Estimated by a model fitted to DFT

## TiB2(10-12)/Co2MnSn(100) stack
ML-r2SCAN+rVV10 results
work of separation: 5 J/m²

## TaSe3(10-1)/InN(0001)A stack
ML-r2SCAN+rVV10 results
remark: this method failed a lab check: work of separation
work of separation: 0.77 J/m²

## Ta2C(0001)/Fe(110) stack
ML-r2SCAN+rVV10 results
work of separation: 5.19 J/m²

## Cu2CdSiS4(010)/AlN(10-10) stack
ML-r2SCAN+rVV10 results
work of separation: 0.79 J/m²

## NbB(111)/Mg(10-11) stack
ML-r2SCAN+rVV10 results
work of separation: 2.52 J/m²

## Pd4S(001)/MgCu2(100) stack
ML-r2SCAN+rVV10 results
work of separation: 3.94 J/m²

## Fm-3m NiSi2(110) on P4/nmm BaHfN2(001)
ML-r2SCAN+rVV10 results
remark: this method failed a lab check: work of separation
work of separation: 0.9 J/m²

## Ir(111)/LaOCl(001) stack
ML-r2SCAN+rVV10 results
remark: this method failed a lab check: work of separation
work of separation: 0.64 J/m²

## Mg(0001)/AuSn(0001) stack
ML-r2SCAN+rVV10 results
work of separation: 2.17 J/m²

## Pnma PtSi(100) on P-6m2 NbN(10-10)
ML-r2SCAN+rVV10 results
work of separation: 1.95 J/m²

## ZrW2(110)/Ir3Ge7(110) stack
ML-r2SCAN+rVV10 results
work of separation: 4.37 J/m²

## Pt(001) on ZnWO4(010) (wolframite structure)
ML-r2SCAN+rVV10 results
remark: this method failed a lab check: a work of adhesion's change between two substrates
work of separation: 0.85 J/m²

## W(110) on Sn-ended CaSnO3(010) (orthorhombic perovskite structure)
ML-r2SCAN+rVV10 results
remark: this method failed a lab check: a work of adhesion's change between two substrates
work of separation: 3.15 J/m²

## TaIrTe4(001)/LiO(10-10) stack
ML-r2SCAN+rVV10 results
remark: this method failed a lab check: work of separation
work of separation: 0.25 J/m²

## Bi4Se3(0001)/NdGa2(0001) stack
ML-r2SCAN+rVV10 results
work of separation: 2.38 J/m²

## PbSe(110)/TbNiSb(100) stack
ML-r2SCAN+rVV10 results
work of separation: 1.23 J/m²